ML-r²SCAN gives the (As_S + S_As) defect complex in Zn3As2S8 [P-4n2, #118] (charge: 0) a formation energy of a pair of neighbouring anti-site defects of 3.2 eV.

ML-r²SCAN gives a-SiO2/a-HfO2 (oxide layer: 75% Ga + 25% C) (remark: a learned potential made the glass; this method failed a lab check; the HfO2 is largely crystalline) a Vth shift of 0.05 V.

ML-r²SCAN gives double perovskite NaLaMgWO6 [P21, #4] a predicted bandgap of 3.9 eV.

ML-r²SCAN gives ZrSnSi [P4/nmm, #129] a bare plasma frequency ωpl of 4.4 eV.

ML-r²SCAN+rVV10 gives cubic AlP(100) with a hexagonal PtSn(10-11) overlayer, lattice match 2 (remark: this method failed a lab check) a work of separation per unit area of 2.4 J m-2.

ML-r²SCAN gives Th12Te3AsSe2 [Cmc21, #36] a predicted bandgap of 0.0 eV.

ML-r²SCAN gives In2SnSe [I-42d] a bare plasma frequency ωpl of 0.9 eV.

ML-r²SCAN gives the (101) surface of Ga8Co9Ag11Sb3 [P1] an energy of adsorption of CO (r²SCAN meta-GGA) of -1.6 eV.